Surrogate-model predictions

1. tetragonal Ta2Se(001)/orthorhombic ZrSi(001) interface: ML-r²SCAN+rVV10 work of separation (WoS) 0.91 J/m^2
2. tetragonal Sr2Nb5O9(001)/tetragonal Sn(110) interface: ML-r²SCAN+rVV10 work of separation (WoS) 1.18 J/m^2
3. tetragonal CuAl2(110)/D8m W5Si3(110) interface: ML-r²SCAN+rVV10 work of separation (WoS) 3.45 J/m^2
4. face-centered cubic Pd(100)/hexagonal YCuO2(11-22) interface: ML-r²SCAN+rVV10 (remark: this method failed a lab check: work of separation) work of separation (WoS) 1.56 J/m^2
5. hexagonal TiB2(0001)/face-centered cubic Pd(100) interface: ML-r²SCAN+rVV10 work of separation (WoS) 5.78 J/m^2
6. Sc(0001) on NiSi(111) (MnP structure): ML-r²SCAN+rVV10 (remark: this method has passed no lab check, and failed one on pairs that react) interfacial cleavage energy 4 J/m^2
7. rhombohedral Bi(01-12)/orthorhombic Hf3AlN(001) interface: ML-r²SCAN+rVV10 work of separation (WoS) 2.13 J/m^2
8. tetragonal Hf3Ge2(110)/tetragonal Mo5Si3(100) interface: ML-r²SCAN+rVV10 work of separation (WoS) 4.25 J/m^2